| formula | functional | remark | result |
|---|---|---|---|
| film of TiAl(101) on Al-terminated Ta2AlC(0001) | ML-r2SCAN+rVV10 | this method failed a lab check | work of separation 3.4 J/m² |
| film of Mo(110) on BaSO4(100) | ML-r2SCAN+rVV10 with HSE06 band edges | - | electron barrier 2.9 eV |